Machine-learning estimates, not calculations

| Crystal | Space group | Case | Functional | Remark | Result |
|---|---|---|---|---|---|
| InGaZnO4 | P2/m | Al on Zn's site next to Fe on In's site, an ordered alloy | ML-predicted hybrid DFT (HSE06) | - | binding energy (positive if they attract) (Al_Zn(+1) + Fe_In(0) → Al_Zn–Fe_In(+1)) -0.01 eV |
| c-BN | - | Cl on the N site next to In on the B site | surrogate hybrid DFT (HSE06) | shallow levels aren't counted | transition level above valence band (+1/0) 4.58 eV |
| zinc-blende CdTe | - | interstitial Pt (Pt_i) diffusion, +2 charge state | surrogate DFT (r2SCAN) | - | migration barrier 0.74 eV |
| In2O3 | Ia-3 | Fe migration by the vacancy mechanism, bixbyite, on In's site, paired with a vacancy of In, charge -4 | surrogate DFT (r2SCAN) | - | migration barrier 1.91 eV |
| sinoite (Si2N2O) | - | F on the N site next to Na on the Si site | ML-estimated hybrid DFT (HSE06) | - | binding energy (positive if they attract) (F_N(+2) + Na_Si(-2) → F_N–Na_Si(0)) 4.39 eV |
| rutile GeO2 | - | Al on the Ge site next to As on the O site | surrogate hybrid DFT (HSE06) | - | binding energy (positive if they attract) (Al_Ge(-1) + As_O(+3) → Al_Ge–As_O(+2)) 1.71 eV |
| tetragonal SrTiO3 | - | Sr vacancy next to a Li interstitial | ML-estimated hybrid DFT (HSE06) | - | binding energy (positive if they attract) (between neutral defects) 3.35 eV |
| β-Si3N4 | - | Fe on the Si site next to a H interstitial | ML-predicted hybrid DFT (HSE06) | - | binding energy (positive if they attract) (Fe_Si(-2) + H_i(-1) → Fe_Si–H_i(-3)) -0.56 eV |